# Neural-network predictions

Al15.3Si13.1Y9O62.6 glass / ML-r²SCAN (remark: a learned potential made the glass) / ΔE_form: -3.22 eV atom⁻¹
Si20.8Al11.6Ti2.8O64.7 glass / ML-r²SCAN (remark: a learned potential made the glass) / ΔE_form: -2.98 eV atom⁻¹
germanium-tellurium glass (54 at.% Ge and 46 at.% Te) / ML-r²SCAN+D3 (remark: a learned potential made the glass) / ΔE_form: 0.06 eV atom⁻¹
amorphous As68Sb9S16Se7 / ML-r²SCAN+D3 (remark: a learned potential made the glass) / ΔE_form: 0.05 eV atom⁻¹
amorphous Al49Ge40Y11 oxynitride with 7% N / ML-r²SCAN (remark: a learned potential made the glass) / ΔE_form: -2.63 eV atom⁻¹
antimony-selenium glass (41 at.% Sb and 59 at.% Se) / ML-r²SCAN+D3 (remark: a learned potential made the glass) / ΔE_form: -0.18 eV atom⁻¹
Ti22.4Al10.2Si2.5O65 glass / ML-r²SCAN (remark: a learned potential made the glass) / ΔE_form: -2.93 eV atom⁻¹
amorphous Ga20Ge11Se69 / ML-r²SCAN+D3 (remark: a learned potential made the glass) / ΔE_form: -0.32 eV atom⁻¹
amorphous Al80Ti20 oxide / ML-r²SCAN (remark: a learned potential made the glass) / ΔE_form: -3.11 eV atom⁻¹
amorphous Y50Si32Sc18 oxide / ML-r²SCAN (remark: a learned potential made the glass) / ΔE_form: -3.47 eV atom⁻¹
amorphous Sb61La39 oxide / ML-r²SCAN (remark: a learned potential made the glass) / ΔE_form: -2.45 eV atom⁻¹
Si22Sr9.9Ti4.8O63.4 glass / ML-r²SCAN (remark: a learned potential made the glass) / ΔE_form: -3.08 eV atom⁻¹
Si17.2Y14.3La5.1O63.4 glass / ML-r²SCAN (remark: a learned potential made the glass) / ΔE_form: -3.41 eV atom⁻¹
amorphous Al43Si34Sc23 oxide / ML-r²SCAN (remark: a learned potential made the glass) / ΔE_form: -3.17 eV atom⁻¹
amorphous Ga19As3Te78 / ML-r²SCAN+D3 (remark: a learned potential made the glass) / ΔE_form: -0.06 eV atom⁻¹
Si24.1Mg6.6Al3.3Y2.6O63.5 glass / ML-r²SCAN (remark: a learned potential made the glass) / ΔE_form: -3.00 eV atom⁻¹
Si30.3Mg9.6O39.6N20.4 glass / ML-r²SCAN (remark: a learned potential made the glass) / ΔE_form: -2.21 eV atom⁻¹
Al14Si9.2Mg8.8La8O60.1 glass / ML-r²SCAN (remark: a learned potential made the glass) / ΔE_form: -3.18 eV atom⁻¹
germanium-silicon-arsenic-sulfur glass (29 at.% Ge, 14 at.% Si, 28 at.% As and 29 at.% S) / ML-r²SCAN+D3 (remark: a learned potential made the glass) / ΔE_form: -0.13 eV atom⁻¹
Al36.2Y7.9O35.2N20.7 glass / ML-r²SCAN (remark: a learned potential made the glass) / ΔE_form: -2.48 eV atom⁻¹
Si22.4La13.8Al3.1O41.9N18.8 glass / ML-r²SCAN (remark: a learned potential made the glass) / ΔE_form: -2.63 eV atom⁻¹
amorphous As38Ga11Se51 / ML-r²SCAN+D3 (remark: a learned potential made the glass) / ΔE_form: -0.15 eV atom⁻¹
GeS9 glass / ML-r²SCAN+D3 (remark: a learned potential made the glass) / ΔE_form: -0.05 eV atom⁻¹
Ta14.7Si14.7La4O55.2N11.3 glass / ML-r²SCAN (remark: a learned potential made the glass) / ΔE_form: -2.67 eV atom⁻¹
amorphous Sb42Si10Se48 / ML-r²SCAN+D3 (remark: a learned potential made the glass) / ΔE_form: -0.16 eV atom⁻¹
Si32.4Ta2.8O50.5N14.2 glass / ML-r²SCAN (remark: a learned potential made the glass) / ΔE_form: -2.41 eV atom⁻¹
Si20.1Y12.4La6.2O47.8N13.5 glass / ML-r²SCAN (remark: a learned potential made the glass) / ΔE_form: -2.92 eV atom⁻¹
Mg13.9Sr11.6Si11.2Ti8O38.2N17.1 glass / ML-r²SCAN (remark: a learned potential made the glass) / ΔE_form: -2.46 eV atom⁻¹
amorphous Sb15As6Te79 / ML-r²SCAN+D3 (remark: a learned potential made the glass) / ΔE_form: 0.07 eV atom⁻¹
Si15Ta12.5Al3.2Y1.3O68 glass / ML-r²SCAN (remark: a learned potential made the glass) / ΔE_form: -2.98 eV atom⁻¹
amorphous Si48La48Ti4 oxide / ML-r²SCAN (remark: a learned potential made the glass) / ΔE_form: -3.37 eV atom⁻¹
Al26.4Si14.2O42.2N17.2 glass / ML-r²SCAN (remark: a learned potential made the glass) / ΔE_form: -2.44 eV atom⁻¹